Values estimated by a neural network for real and hypothetical materials (not first-principles results):

compound & space group & functional & remark & estimated V(dE_g/dV) [eV] \\
\hline
GaKSrF$_{6}$ & P312 & ML-r2SCAN & - & -2.88 \\
CaRa$_{2}$As$_{2}$O$_{8}$ & P-1 & ML-r2SCAN & - & -3.62 \\
Ga$_{3}$In$_{2}$Al$_{3}$O$_{12}$ & R3 & ML-r2SCAN & - & -8.37 \\
TlH$_{3}$F$_{4}$ & R-3c & ML-r2SCAN & - & 2.61 \\
Ag2BaO4 & I41/a & ML-r2SCAN & - & -1.17 \\
ZrF$_{4}$ & C2/c & ML-r2SCAN+rVV10 & - & -2.10 \\
MgSn$_{2}$O$_{10}$As$_{2}$ & P2$_{1}$3 & ML-r2SCAN & - & -5.75 \\
Ag$_{3}$Tb$_{2}$KSe$_{5}$ & Cmcm & ML-r2SCAN+rVV10 & 4f levels left out & -0.38 \\
Sr4La2ZnCr4O15 & Pc & ML-r2SCAN+U & - & 1.05 \\
Lu$_{2}$Ba$_{3}$O$_{5}$Te & P4/mmm & ML-r2SCAN & - & -5.03 \\
Sr15H14CoN2O4 & P-1 & ML-r2SCAN+rVV10 & - & 0.89 \\
Ta$_{3}$F$_{7}$ & Cmce & ML-r2SCAN+rVV10 & - & -0.09 \\
WN$_{2}$O$_{7}$ & P-1 & ML-r2SCAN+rVV10 & - & 0.46 \\
Sc2MnNi3Ge6O18 & C2/c & ML-r2SCAN+U & - & 0.50 \\
TeO$_{5}$S & P-1 & ML-r2SCAN & - & -0.68 \\
SnCu$_{2}$RaS$_{4}$ & C2 & ML-r2SCAN & - & -1.60 \\